Calculated results with some random noise added

| Formula | Space group | System | Theory | Remark | Result |
|---|---|---|---|---|---|
| C | Fd-3m | B on C's site next to Mg on C's site | approximate hybrid DFT (HSE06) | - | trap depth Ec − Et (1-/2-) 1.5 eV |
| monoclinic ZrO2 | P21/c | Zr vacancy | approximate hybrid DFT (HSE06) | the host may rearrange around v_Zr(0); the host may rearrange around v_Zr(-1); v_Zr can rearrange into a lower defect | trap depth Ec − Et (0/1-) 3.56 eV |